{"formula": "Cu1 S1 Se1 Y1", "sg": "P2_1, #4", "xc": "ML-r²SCAN", "remark": "without LO-TO splitting", "top zone-centre optical mode [1/cm]": 307}
{"formula": "F8 Fr3 Pa1", "sg": "I4/mmm, #139", "xc": "ML-r²SCAN", "remark": "without LO-TO splitting", "top zone-centre optical mode [1/cm]": 494}